| crystal | symmetry | system | functional | remark | result |
|---|---|---|---|---|---|
| Ti2BeIn7Ag21Au14 | Cmmm | (001) surface | ML-r2SCAN meta-GGA | - | work function Φ 4.5 eV |
| Mg2N3Nb | C2/c | platinum atom occupying a nitrogen lattice site (Pt_N) | ML-r²SCAN with HSE06 band edges | further charges may be stable | donor level (+1/0) above E_v 1.5 eV |
| TiB9Al | P2/m | - | ML-r2SCAN meta-GGA | - | formation energy -0.2 eV atom⁻¹ |
| CsK2S4Sb | I-4 | - | ML-r²SCAN+rVV10 | - | formation energy -1.1 eV atom⁻¹ |
| Cu4La5Rh | P4/m | (211) facet | ML-r2SCAN meta-GGA | - | work function Φ 2.8 eV |
| Be2Na2O11Si3Zn2 | Imma | - | ML-r2SCAN meta-GGA | - | static dielectric constant 7 |
| amorphous 59SiO2–15.6Y2O3–25.4HfO2 (mol%) | - | - | ML-r2SCAN meta-GGA | a learned potential made the glass | static dielectric constant 10 |
| La4Ru3Si | Pmm2 | - | ML-r2SCAN meta-GGA | - | modulus of rigidity (G) 16 GPa |
| P4/nmm LiOH(001) on top of P2_1 HfZrO4(001) [ferroelectric hafnia (100)] | - | - | ML-r²SCAN+rVV10 with HSE06 band edges | - | VBM of the film relative to the substrate -0.1 eV |
| P4_2/mnm MgSb2O6(001) on top of P2_13 RuSi(100), coincidence cell 2 | - | - | ML-r²SCAN+rVV10 with HSE06 band edges | - | VBM of the film relative to the substrate -2.7 eV |
| In0.375Al0.1875Ga0.4375As/Al0.6875Ga0.3125As0.5625P0.4375 on InP(001) | - | - | ML-HSE06 with spin–orbit coupling | this method failed a lab check | CBM of the second layer relative to the first layer 0.3 eV |
| cobaltous iodate | I-4 | - | ML-r2SCAN meta-GGA | without LO-TO splitting | ω_max(Γ) 791 cm-1 |
| Rb2TiW3O12 | R3m | - | ML-r2SCAN meta-GGA | - | predicted E_gap 3.0 eV |
| niobium digermanide | P6_222 | (11-21) facet | ML-r2SCAN meta-GGA | - | E_ad of N using r²SCAN -0.7 eV |
| Ga4Pd | P4/mmm | - | ML-r2SCAN meta-GGA | - | predicted E_gap 0.0 eV |
| N3O2Zr8 | C2/m | (20-1) facet | ML-r2SCAN meta-GGA | - | work function Φ 3.7 eV |